Within ML-r²SCAN with spin–orbit coupling, Na2Pb3Cl8 in C2/m is found to have a conduction-electron spin splitting of 0.0 meV. Ca3PtSn3 in C2/m, No. 12 was studied in ML-r²SCAN, where its width of the hyperbolic region equals 0.000 eV.